Approximate values: calculated results with some random noise added.

For substitutional Sn on Ge or Si sites at the Si/Si0.75Ge0.25(001) heterointerface (1.66 × 10¹⁴ atoms per square centimeter) (remark: the alloy is an ordered stand-in), the segregation energy (from the interior of Si) at the approximate DFT-r2SCAN level of theory is about -0.1 eV.
The approximate DFT-HSE06 value of the transition level below conduction band (+1/0) for the Sn–vacancy complex (Sn_In–V_In) in CuAu-I ordered In0.5Ga0.5As (ordered alloy) (remark: Sn_In–v_In can rearrange into a lower defect; at or just beyond a band edge in HSE06) is 1.05 eV.
In approximate LDA (VASP, on a learned potential's structure, grain ang: 13, mesh ang: 32, relaxed ang: 9), the segregation energy per defect associated with a Σ7(123) grain boundary in Ir with P at interstitial site 2 and C at interstitial site 3 is about -0.8 eV.
The approximate DFT-HSE06 prediction for the migration barrier (along [0 0 1]) of F hopping between interstitial positions in germanium oxide (P3_121, α-quartz, q=-1) is 0.35 eV.
For reference, the approximate r2SCAN (VASP, relaxed, k points: 6, spin orbit: False) segregation energy from the bulk for In substituting for Si in plane 4 (site 1, 4 Si neighbors) at the a-Pt0.50Si0.50/Si interface, sample 1 is 0.06 eV.
In the case of substitutional S on Ge site 8 (1 Ti, 1 Ge and 2 Si neighbors) in plane 2 of the amorphous Ti0.50(Si,Ge)0.50/Si0.5Ge0.5 contact (wide sample 1), the segregation energy from the bulk from approximate r2SCAN (VASP, relaxed) is about -1.99 eV.
Based on approximate DFT-HSE06, the binding energy (positive if they attract) (between neutral defects) for a vacancy of As next to a vacancy of B in cubic BAs (F-43m) (remark: v_As–v_B can rearrange into a lower defect; v_As(0) can rearrange into a lower defect) is estimated at 2.70 eV.
Our approximate DFT-HSE06 estimate of the binding energy (positive if they attract) (Te_As(+1) + v_In(-2) → Te_As–v_In(-1)) for Te on As's site next to a vacancy of In in CuAu-I ordered InGaAs2 (P-4m2, an ordered alloy) (remark: v_In can rearrange into a lower defect) is about 0.82 eV.
We report the approximate DFT-HSE06 binding energy (positive if they attract) (Ca_Zr(-2) + Nb_Zr(0) → Ca_Zr–Nb_Zr(-2)) for Ca on Zr's site next to Nb on Zr's site in monoclinic ZrO2 (P21/c) as about -0.24 eV.
Here the metastable transition level above valence band (-1/-2) for Ge on Zr's site next to N on O's site in monoclinic ZrO2 (P21/c) is given by approximate DFT-HSE06 as 4.45 eV.
Approximate DFT-HSE06 predicts the binding energy (positive if they attract) (between neutral defects) for the C–N complex (C_Si–N_i) in 4H-carborundum (P6_3mc) (remark: C_Si–N_i(0) can rearrange into a lower defect; C_Si–N_i can rearrange into a lower defect; N_i can rearrange into a lower defect) to be 2.04 eV.
For the hole barrier of P63/mmc La(0001) on Fd-3m Si(111) (remark: this method failed a lab check: a barrier's change between two metals on one substrate), approximate r2SCAN+rVV10 with HSE06 band edges yields 0.8 eV.
